Output of a DFT surrogate for materials that may not exist (not simulated directly)

Calculations on tetragonal Ba2ZrO4(001) on an orthorhombic Sb2Se3(100) substrate with ML-r²SCAN+rVV10 with HSE06 band edges yield a valence offset (film less substrate) of -0.06 eV.
With ML-r²SCAN+rVV10 with HSE06 band edges, we obtain for rhombohedral CaPdF6(01-12) on a tetragonal Ba3SiO5(110) substrate a valence offset (film less substrate) of -2.78 eV.